These calculated values have been blurred a little, so none is exact.

For the migration energy for two-dimensional diffusion in the (0 0 1) plane of O-vacancy-assisted migration of O-site F in tetragonal ZrO₂ (P4₂/nmc, q = +3) (remark: The guest and the vacancy have formal charges of one sign, so they may repel, and be kept together only by the definition), approximate r2SCAN meta-GGA yields about 0.87 eV.
We report the approximate HSE06 hybrid DFT binding energy of the complex (positive if bound) for (Si_Ga–Fᵢ)× formed from Si_Ga• + Fᵢ′ for Si on Ga's site next to interstitial F in wurtzite GaN (P63mc) (remark: F_i can rearrange into a lower defect) as about 0.3 eV.
The approximate r2SCAN meta-GGA data give the segregation energy from bulk Al₀.₂₅Ga₀.₇₅As for B substituting for Al or Ga at the Al₀.₂₅Ga₀.₇₅As/GaAs(001) interface (sheet concentration of 0.78×10¹⁴ atoms/cm²) as -0.05 eV.
Applied to Hf-vacancy-assisted migration of Hf-site Sr in monoclinic HfO₂ (P2₁/c, q = -6) (remark: The guest and the vacancy have formal charges of one sign, so they may repel, and be kept together only by the definition), approximate r2SCAN meta-GGA gives the migration energy for two-dimensional diffusion in the (1 0 0) plane as 3.33 eV.
Entry for a Sc substitutional on Ti neighboring a La substitutional on Sr (ScTi–LaSr) in tetragonal TiSrO₃ (remark: sensitive to the host's soft mode; the perfect host can distort, which the reference lacks): approximate HSE06 hybrid DFT binding energy of the complex (positive if bound) for neutral pair from neutral constituents = 2.7 eV.
Based on approximate r2SCAN meta-GGA, the highest saddle-point energy for solute jumps for F migration by the vacancy mechanism in In2O3 (Ia-3, bixbyite, on O's site, paired with a vacancy of O, charge +1) (remark: r2SCAN's barrier changed by -0.48 eV from the smaller supercell to the larger, so it may not be converged in the cell's size; The final single points moved r2SCAN's barrier by +0.17 eV, so it depends on the k-points, or on which electronic state a run finds; At the lowest form or the saddle a carrier is only weakly bound, and spreads over much of the supercell) is estimated at 1.26 eV.
For a HfSeS/WSe₂ van der Waals heterostructure (remark: this method failed a lab check: barrier for holes), approximate r2SCAN+rVV10 with HSE06 band edges gives the valence band offset ΔE_v (positive if lower in HfSeS) as 1.22 eV.
For a Re substitutional on W neighboring a C substitutional on S (ReW–CS) in tungstenite (WS₂) (P6₃/mmc), the (0/−) level relative to the valence band maximum at the approximate r2SCAN meta-GGA level of theory is about 0.4 eV.
Our approximate r2SCAN with HSE06 band edges estimate of the p-SBH for a ZrIr₃/AlSb(110) Schottky contact (remark: this method failed its lab check) is 0.6 eV.
For reference, the approximate HSE06 hybrid DFT (0/−) level's depth below the conduction band minimum for a vacancy of C next to interstitial H in 4H-SiC (P63mc) is 0.56 eV.
For the shift of the VBO and CBO (AlAs − GaAs) of Sc substituting for Al or Ga at the AlAs/GaAs(001) interface (sheet concentration of 1.56×10¹⁴ atoms/cm²), approximate r2SCAN meta-GGA yields about 0.05 eV.
The approximate r2SCAN meta-GGA functional places the grain boundary segregation free energy for Cu-doped hcp-Co at 600 K at -0.24 eV.
The approximate HSE06 hybrid DFT data give the binding energy of the complex (positive if bound) for neutral pair from neutral constituents for an O substitutional on Se neighboring a Cl substitutional on Se (OSe–ClSe) in 2H-WSe₂ as about 0.4 eV.
The metastable (2−/3−) level relative to the valence band maximum obtained with approximate HSE06 hybrid DFT for a Ta substitutional on Hf neighboring a F substitutional on O (TaHf–FO) in monoclinic ZrHfO₄ (Pc, ordered mixed crystal) is 5.20 eV.
